GaAs0.875P0.125/Al0.6875Ga0.3125As on InP(001) was studied in ML-HSE06+SOC, where its predicted band gap of the first layer equals 0.7 eV.